Q: What does ML-r2SCAN give for ordered ScRh2In0.5Al0.5 in No. 123?
A: The Drude plasma energy ħΩ_p is 2.92 eV.

Task: estimate the ML-r2SCAN+rVV10 result for Sc6AlPdSe6 in C2/m.
Answer: Drude plasma energy ħΩ_p 1.90 eV

Q: What does ML-r2SCAN give for Mn2GePt9 in No. 8?
A: The Drude plasma energy ħΩ_p is 3.16 eV.

Q: What does ML-r2SCAN give for Y3Hg3Si in P43?
A: The Drude plasma energy ħΩ_p is 2.40 eV.